Rough figures, taken from calculations and perturbed at random

* monoclinic HfO2 in P21/c, Ta interstitial migration, q = +5: approximate r2SCAN E_m along [1 0 1] 2.23 eV
* SiC in P63mc, Sb migration by the vacancy mechanism, 4H, on Si's site, paired with a vacancy of Si, charge +1, unpaired electrons: 2: approximate r2SCAN migration barrier within the (0 0 1) plane 6.37 eV
* rutile SnO2 in P42/mnm, Ni interstitial migration, q = +2, unpaired electrons: 2: approximate HSE06 (remark: By the program's test, r2SCAN's top is a crossing of two electronic states, and not a smooth saddle) E_m along [0 0 1] 0.83 eV
* monoclinic ZrO2 in P21/c, F–vacancy pair moving on the O sublattice, q = +3: approximate HSE06 (remark: The guest and the vacancy have formal charges of one sign, so they may repel, and be kept together only by the definition) migration barrier within the (1 0 0) plane 1.72 eV
* β-Ga2O3 in C2/m, Cr interstitial migration, q = +3, unpaired electrons: 3: approximate r2SCAN (remark: In r2SCAN a form with the displaced host atom further from the guest, or the host further rearranged, lies up to 0.3 eV below the lowest compact form; By the program's test, r2SCAN's top is a crossing of two electronic states, and not a smooth saddle) E_m along [0 0 1] 1.41 eV